These calculated values have been blurred a little, so none is exact.

Evaluating the E_rel (lowest found at r = 5.45 Å, q = -2, zero at the nearest pair) for a nearest-neighbor Ga_Si–Ga_Si pair in diamond cubic Si (Fd-3m) with approximate DFT (r2SCAN) gives about -0.41 eV.
The approximate DFT (r2SCAN) functional places the E_rel (lowest found at r = 4.17 Å, q = +1, zero at the nearest pair) for a nearest-neighbor Mg_Sc–V_O pair in cubic Sc2O3 (Ia-3) at 0.27 eV.
For B on Al's site next to O on N's site in wurtzite AlN (P63mc), approximate DFT (r2SCAN) gives the E_rel (lowest found at r = 4.37 Å, q = +1, zero at the nearest pair) as about 0.54 eV.
For Y on Al's site next to Zr on Al's site in wurtzite AlN (P63mc), approximate DFT (r2SCAN) gives the E_rel (lowest found at r = 4.37 Å, q = +1, zero at the nearest pair) as 0.35 eV.
With approximate DFT (r2SCAN), the E_rel (lowest found at r = 5.55 Å, q = +2, zero at the nearest pair) for a nearest-neighbor P_Ge–P_Ge pair in zinc blende SiGe (an ordered alloy) (remark: P_Ge–P_Ge can rearrange into a lower defect) is about -0.37 eV.
For the E_rel (lowest found at r = 4.35 Å, q = +4, zero at the nearest pair) of a nearest-neighbor Cl_C–N_C pair in 4H-SiC (remark: Cl_C–N_C(+4) may not be converged), approximate DFT (r2SCAN) yields -0.3 eV.
Here the E_rel (lowest found at r = 3.93 Å, q = +1, zero at the nearest pair) for a nearest-neighbor Ga_Ge–V_O pair in argutite (GeO2) is given by approximate DFT (r2SCAN) as 0.6 eV.
